Q: What does ML-r2SCAN meta-GGA give for Mg2Ti5Mn6Cr3Fe4 in P4/mmm, tetragonal?
A: The shear modulus G is 55 GPa.

Q: What does ML-HSE06 hybrid DFT give for a (0 0 1)-oriented surface of ReSbO6 in P4/mmm, tetragonal (from the bulk band edges)?
A: The valence band maximum below the vacuum level is 9.40 eV.

Q: What does ML-r2SCAN meta-GGA give for La6ScGe2Se14 in Cmme, orthorhombic?
A: The shear modulus G is 25.9 GPa.

Q: What does ML-r2SCAN+rVV10 with HSE06 band edges give for monolayer ZrS3 on Ru(10-10) (remark: this method failed a lab check)?
A: The Schottky barrier to the conduction band is 0.17 eV.